Rough figures, taken from calculations and perturbed at random.

Question: For the Se-doped a-Ti0.50(Si,Ge)0.50/Si0.5Ge0.5 contact (sample 2, dopant on Ge site 2 of the film, next to 5 Ti, 2 Ge and 1 Si), what is the segregation energy with respect to a bulk site in approximate r²SCAN (VASP, relaxed)? Answer: -2.2 eV.
Density functional theory with approximate r²SCAN+rVV10 with HSE06 band edges puts the electron barrier from La2TiO5 into Sb2Se3 for the Sb2Se3 (100)/La2TiO5 (100) heterojunction at about -1.6 eV.
The predicted maximum E_saddle among steps that move the dopant for C migration by the vacancy mechanism in Si (Fd-3m, diamond-cubic, on Si's site, paired with a vacancy of Si, charge -1, unpaired electrons: 1), using approximate r2SCAN meta-GGA, is about 2.51 eV.
Approximate PBE0 (0/-2) transition level above the valence band for the (O(i) + Al(Y)) complex in bixbyite Y2O3: 3.22 eV.
This section concerns the (O(C) + O(C)) complex in cubic diamond (C), whose (+1/0) donor level below the conduction band in approximate HSE06 hybrid DFT is 3.80 eV.
Going by approximate r²SCAN with HSE06 band edges, the ΦBp for the GaAs (001)–Sr5Ge3 interface (remark: this method failed its lab check) should be 0.79 eV.
For reference, the approximate r2SCAN meta-GGA energy barrier for three-dimensional migration for S migration by the interstitial mechanism in Si (Fd-3m, diamond-cubic, charge 0) is about 1.49 eV.
For the E_rel (lowest found at r = 4.37 Å, q = +1, zero at the nearest pair) for the (Si(Al) + B(Al)) complex in wurtzite AlN, the approximate r2SCAN meta-GGA value is about 0.08 eV.
Checked the approximate HSE06 hybrid DFT binding energy Eb (positive = bound) for neutral pair from neutral constituents for the (Sc(Al) + Ca(Al)) complex in wurtzite AlN and got -0.2 eV.
With exchange and correlation described by approximate r2SCAN meta-GGA, the three-dimensional diffusion barrier (upper limit) for migration of the La(Ga)–Vac(Ga) pair in wurtzite GaN (charge state -3) is 3.23 eV.
The approximate r2SCAN meta-GGA functional places the activation energy for diffusion for migration of the Ag(Au)–Vac(Au) pair in fcc Au at about 1.09 eV.
The approximate r²SCAN+rVV10 with HSE06 band edges data give the electron barrier from HfNBr into WSTe for a vertical WSTe/HfNBr heterostructure of monolayers as 1.28 eV.
System: the (In(Zn) + Cl(Se)) complex in zinc blende ZnSe (F-43m); functional: approximate HSE06 hybrid DFT; binding energy Eb (positive = bound) for neutral pair from neutral constituents: about 0.8 eV.
Within the approximate HSE06 hybrid DFT approximation, the binding energy Eb (positive = bound) for neutral pair from neutral constituents for Sc on Hf's site next to Sc on Hf's site in HfZrO4 (Pc, an ordered alloy) takes the value about 1.1 eV.
